Estimates, from a fitted model

For each compound: ML-estimated Knoop hardness [GPa]; ML-estimated highest phonon frequency [THz]; ML-estimated thermal conductivity λ [W/mK]; ML-estimated enthalpy of formation from the elements [eV per atom]; ML-estimated mean atomic volume [Å³ per atom]
Ir0.99Re0.01 intermetallic: 1.8 5.84 140 0.01 14.1
Co6Ti5: 7.1 8.52 22 -0.36 13.3
Pt0.96Pd0.04 (space group Fm-3m): 0.68 6.00 64 0.02 15.1
magnesium sulfide (Mg2S5): 3.1 14.7 3.1 -1.0 20
FeRh3 intermetallic: 2.1 7.05 48 -0.09 13.4
yttrium vanadium oxide (Y3VO7): 10 25.4 1.7 -3.5 13.0
V2P3Pb6O16: 3.6 36.4 1.4 -2.1 14.3
NaOAu: 1.9 16.8 2.2 -0.9 17.3
vanadium osmium silicide (VOs2Si): 13 10.6 18 -0.40 13.2
magnesium aluminum boride (Mg0.85Al0.15B2): 16 24.6 90 -0.22 9.6
GaFeCu2: 3.0 7.07 32 -0.06 12.5
zinc cadmium nitride (ZnCdN) (space group Fm-3m): 4.2 12.9 6.3 0.09 14.0
Ta0.9Re0.1: 4.2 5.65 29 -0.10 17.7
zirconium yttrium oxide (Zr0.99Y0.01O1.926): 11 22.1 6.7 -3.8 11.4
sodium strontium holmium sulfide (NaSrHoS3): 2.3 8.37 2.4 -2.2 24
CoAs0.3B0.7S: 10 21.3 9 -0.46 12.1
Rb3GdBr6: 0.48 5.31 0.72 -2.1 39
erbium gold carbide (ErAu3C3): 3.9 35.4 12 0.17 15.6
RbZrTe3Au: 1.4 5.97 0.55 -0.9 31
lutetium nickel platinum boride (Lu1.65Ni20.85Pt0.15B6): 10 18.0 24 -0.32 10.4
RuTaCuPd intermetallic: 5.3 7.35 41 -0.34 14.2
zirconium tantalum boride (Zr0.4Ta0.6B2): 23 24.8 80 -0.8 9.3
Mn7CO12: 7.2 34.0 3.2 -2.0 10.3
Cr0.2Fe0.376Mn0.024Ni0.4 intermetallic (space group Fm-3m): 1.9 9.04 26 -0.05 11.9
CeMg6 intermetallic: 1.8 8.82 23 -0.08 25
Ag0.2Au0.02Pd0.08Te0.7: 1.4 5.33 2.2 -0.11 27
zirconium aluminum nitride (Zr4AlN3): 2.8 16.1 11 -1.6 14.1
tantalum niobium carbide (Ta0.1Nb0.9C): 19 18.4 50 -0.73 11.0
AlGeTlTe4: 1.3 10.4 0.55 -0.37 33
sodium calcium scandium fluoride (Na3Ca2ScF10): 2.2 15.3 2.1 -3.8 13.1
V0.56Nb0.44: 3.1 8.89 19 -0.05 15.8
Hf0.9Al0.1 intermetallic: 3.9 6.47 12 -0.14 22